Estimated by a model fitted to DFT

With surrogate r²SCAN, we obtain for Sn(i) migration in zincblende cadmium telluride (neutral) a migration barrier of 0.63 eV.
Calculations on W migration by the interstitial mechanism in SiC in P63mc (4H, charge +2) with surrogate r²SCAN yield a migration barrier of 2.36 eV.
Calculations on V(Ta)-mediated Cl(Ta) diffusion in rocksalt tantalum carbide with ML-predicted r²SCAN yield a migration barrier of 4.76 eV.
Calculations on I(i) migration in zincblende aluminum arsenide (+1 charge state) with ML-HSE yield a migration barrier of 1.29 eV.